Machine-learning estimates, not calculations

With surrogate HSE06, we obtain for the Ca-on-In substitution with the Ca_In substitutional defect as its nearest neighbour in zinc-blende InP a binding energy (positive if they attract) (Ca_In(-1) + Ca_In(-1) → Ca_In–Ca_In(-2)) of -0.39 eV.

With surrogate HSE06, we obtain for the Hf_Mg substitutional defect directly beside the C_i defect in MgO (Fm-3m) (remark: shallow levels aren't counted) a thermodynamic +1/0 level above the valence band of 4.34 eV.

With estimated HSE06, we obtain for the Se_N-Na_i complex in w-AlN a binding energy for Se_N(0) + Na_i(+1) → Se_N–Na_i(+1) of 0.29 eV.

Calculations on I substituting O and migrating via a O vacancy carrying total charge +3 in bixbyite Y2O3 with ML-predicted HSE06 yield a kinetic barrier to long-range diffusion of 2.01 eV.